Neural-network predictions for known or invented materials:

Within ML-HSE06, monoclinic OsScZn₂O₆ [P2₁/c, #14] is found to have an electronic dielectric constant of 5.54.

tetragonal TlUP₂O₈ [I4̄2m, #121] was studied in ML-HSE06, where its electronic dielectric constant equals 3.20.

Within ML-HSE06, triclinic TePdSeBr₃F₃ [P1̄, #2] is found to have an electronic dielectric constant of 4.46.

Within ML-r2SCAN, triclinic Zn₄Sr₇S₁₁ [P1̄, #2] is found to have an ε_elec from r2SCAN of 4.79.

hexagonal Te₄O₅Cl₂ [P6₃, #173] was studied in ML-HSE06, where its electronic dielectric constant equals 4.68.

monoclinic ZrScYO₅ [P2₁/c, #14] was studied in ML-HSE06, where its electronic dielectric constant equals 3.91.

monoclinic BiCoO₅P [P2₁/c, #14] was studied in ML-r²SCAN+U and HSE06, where its electronic dielectric constant equals 3.72.

monoclinic Zn₅O₁₂ [C2, #5] was studied in ML-HSE06, where its electronic dielectric constant equals 3.22.

tetragonal HfCa₂Ba₄O₈ [I4mm, #107] was studied in ML-r2SCAN, where its ε_elec from r2SCAN equals 3.83.

Within ML-HSE06, Be7HgB6Te4S12 [Pm] is found to have an electronic dielectric constant of 6.24.

Within ML-LDA, orthorhombic NbTaLi₂O₄ [Pmma, #51] is found to have an electronic dielectric constant of 7.57.

CaMg2(PO4)2 [R-3] was studied in ML-r2SCAN, where its electronic dielectric constant equals 2.74.

orthorhombic Al₂BaSi₃O₄N₄ [Cmc2₁, #36] was studied in ML-HSE06, where its electronic dielectric constant equals 3.23.

Within ML-r2SCAN, tetragonal AlInMgTe₄ [P4/nbm, #125] is found to have an ε_elec from r2SCAN of 6.93.

Within ML-r2SCAN, LaPdNpO6 [P-3m1] is found to have an electronic dielectric constant of 6.19.

Within ML-r2SCAN, BeAg2S2 [P-3m1] is found to have an electronic dielectric constant of 7.42.

Ac3V3ZnNi2O15 [Cmc21] was studied in ML-r²SCANh, where its electronic dielectric constant equals 4.29.

Within ML-r2SCAN, Nd3Cu3Sb4 [I-43d] is found to have an ε_elec from r2SCAN of 23.4.

CaHf2O5 [P-1] was studied in ML-HSE06, where its electronic dielectric constant equals 3.72.

Within ML-r2SCAN, W2Fe2GaAs [I-42d] is found to have an electronic dielectric constant of 26.2.

Within ML-HSE06, cubic potassium fluorotitanate (K₂TiF₆) [Fm3̄m, #225] is found to have an electronic dielectric constant of 2.01.

tetragonal SnCd₂NpHS₅ [I4̄2m, #121] was studied in ML-r2SCAN, where its ε_elec from r2SCAN equals 7.39.

Within ML-r2SCAN, triclinic Bi₂NiSe₂S₂ [P1, #1] is found to have an ε_elec from r2SCAN of 15.1.

Within ML-HSE06, monoclinic Rb₂SCl₆ [P2₁, #4] is found to have an electronic dielectric constant of 3.18.